Machine-learning estimates for real and hypothetical materials

When trigonal BaPdWO6 (P312) is calculated with ML-r2SCAN shifted to the HSE06 gap, the photon energy at which the direct absorption coefficient reaches 10 μm⁻¹ is 3.45 eV. When hexagonal CsGdTeSe (P6_3mc) is calculated with ML-r2SCAN+rVV10 shifted to the HSE06 gap, the photon energy at which the direct absorption coefficient reaches 10 μm⁻¹ is 2.81 eV. When monoclinic Si(PO4)(OH) (C2/c) is calculated with ML-r2SCAN shifted to the HSE06 gap, the photon energy at which the direct absorption coefficient reaches 10 μm⁻¹ is 9.68 eV. We ran ML-r2SCAN shifted to the HSE06 gap on monoclinic BaVF7 (P2_1/m) and found that its photon energy at which the direct absorption coefficient reaches 10 μm⁻¹ is 4.84 eV. When trigonal Cs3CaBe5P3N2 (P3m1) is calculated with ML-r2SCAN shifted to the HSE06 gap, the photon energy at which the direct absorption coefficient reaches 10 μm⁻¹ is 3.17 eV. We ran ML-r2SCAN shifted to the HSE06 gap on monoclinic Ge23O44(CO4) (C2) and found that its photon energy at which the direct absorption coefficient reaches 10 μm⁻¹ is 6.24 eV. We ran ML-r2SCAN+rVV10 shifted to the HSE06 gap on Pb4O2SBr2 (C2/m) and found that its photon energy at which the direct absorption coefficient reaches 10 μm⁻¹ is 3.29 eV. When monoclinic ordered Na2.25Li0.75InH6 (Cc) is calculated with ML-r2SCAN shifted to the HSE06 gap, the photon energy at which the direct absorption coefficient reaches 10 μm⁻¹ is 5.02 eV.